# Surrogate-model predictions for possibly hypothetical materials (not simulated directly)

At the ML-r2SCAN+rVV10 level, ScB$_3$S$_6$(11-20) surface [P-6] shows a surface energy of 0.31 J/m2.

According to ML-r2SCAN, amorphous SiO2/HfO2 with an oxide layer of 75% Ba and 25% Ca (remark: a learned potential made the glass; this method failed a lab check; the HfO2 is largely crystalline) has a threshold shift of -1.278 V.

At the ML-r2SCAN level, Al$_2$PtLa$_6$ [P-62m] shows an estimated band gap of 0.00 eV.

According to ML-r2SCAN with HSE06 band edges, PdAs2 on BP(001) (remark: this method failed a lab check) has an electron barrier of 1.17 eV.

According to ML-RPBE, the (001) surface of CeRu2Te2 [I4/mmm] has an adsorption energy of N by RPBE of 0.61 eV.

According to ML-r2SCAN, Pt$_3$Ni$_4$Co$_6$Al$_9$Y$_6$(01-18) surface [R-3m] has a surface energy of 1.72 J/m2.

At the ML-r2SCAN+rVV10 level, amorphous Si39Al37Ba24 oxide (remark: a learned potential made the glass) shows a density of 3.41 g/cm³.

According to ML-r2SCAN, Hf$_3$Sc$_2$P$_4$(0001) surface [P-3m1] has a work function of 4.01 eV.

According to ML-r2SCAN+rVV10 with HSE06 band edges, a film of HfH$_2$(101) (I4/mmm) on LiB$_3$O$_5$(100) (Pna2$_1$) (remark: this method failed a lab check) has an electron barrier of 2.87 eV.

At the ML-r2SCAN level, Ag$_3$S$_2$O$_7$(221) surface [P-1] shows an ionization potential of 6.58 eV.

According to ML-r2SCAN+rVV10, RuAl(110) on PbWO4(001) (scheelite structure) (remark: this method failed a lab check) has a work of separation of 0.97 J/m².

At the ML-r2SCAN level, Ca2Mg3CdNiS7 [R-3m] shows an electronic permittivity by r2SCAN of 5.75.

At the ML-r2SCAN level, Au$_4$Sc$_3$Cr [Immm] shows an estimated band gap of 0.00 eV.

According to ML-r2SCAN with HSE06's shift, amorphous Y$_{43}$Ti$_{12}$Se$_{45}$ (at.%) (remark: a learned potential made the glass; this method failed a lab check) has an estimated Tauc gap of 2.55 eV.

At the ML-r2SCAN+rVV10 level, Pd(001) in contact with O-terminated PtCoO$_2$(01−11) (delafossite structure) (remark: this method failed a lab check) shows a work of separation of 2.35 J/m².

According to ML-r2SCAN+rVV10, amorphous Ge$_{12}$Sb$_{14}$Te$_{74}$ (at.%) (remark: a learned potential made the glass) has a density of 5.67 g/cm³.

At the ML-r2SCAN level, AlPdMnLi(311) surface [F-43m] shows a surface energy of 1.45 J/m2.

At the ML-r2SCAN+rVV10 level, SrP$_3$(001) surface [C2/m] shows a surface energy of 0.69 J/m2.

At the ML-r2SCAN+rVV10 level, the Na$_2$Ti(OH)$_6$ homobilayer (remark: this method failed a lab check) shows a work of separation of 0.490 J/m².

At the ML-r2SCAN+rVV10 level, Cu$_3$Sn(001) (Pmmn) grown on Nb$_3$Se$_4$(10-10) (P6$_3$/m) (remark: this method failed a lab check) shows a work of separation of 1.27 J/m².

According to ML-r2SCAN+rVV10, Cu$_4$SiSe$_4$ [I-42m] (temperature: 300) has a mean lattice thermal conductivity with one isotope of each element at 300 K by the Boltzmann equation in r2SCAN of 2.83 W/(m K).

According to ML-r2SCAN, the (100) surface of Ba2LaBO5 [I4/mcm] has an ionization potential of 3.66 eV.

According to ML-r2SCAN with HSE06's shift, amorphous Sb$_{38}$P$_{24}$Te$_{33}$S$_5$ (at.%) (remark: a learned potential made the glass; this method failed a lab check) has an estimated Tauc gap of 0.54 eV.

According to ML-r2SCAN, KPH$_2$S$_2$ [C2/c] (temperature: 300) has a mean lattice thermal conductivity with one isotope of each element at 300 K by the Boltzmann equation in r2SCAN of 0.71 W/(m K).

According to ML-r2SCAN, the (11-20) surface of ScNiIn [P-62m] has an adsorption energy of CO by r2SCAN of -2.22 eV.

According to ML-r2SCAN, Pd$_6$WTi(001) surface [P4/mmm] has a work function of 4.43 eV.

At the ML-r2SCAN+U level, WTl$_2$O$_4$ [P-1] (remark: without LO-TO splitting) shows a highest zone-center phonon of 888 cm-1.

According to ML-r2SCAN, C$_9$H$_{15}$NO$_2$(100) surface [P1] has an ionization potential of 5.31 eV.

According to ML-r2SCAN+rVV10, amorphous Si$_{0.91}$Hf$_{0.09}$O$_{1.63}$N$_{0.24}$ (remark: a learned potential made the glass) has a density of 2.89 g/cm³.

According to ML-PBE0, HfNi$_6$O$_8$ [Fm-3m] has an estimated band gap of 5.35 eV.

At the ML-r2SCAN level, IrCo [P-6m2] shows a shear modulus of 134 GPa.

According to ML-r2SCAN, Ba$_2$CuO$_6$H$_6$ [P2$_1$/c] has a formation energy of -1.63 eV/atom.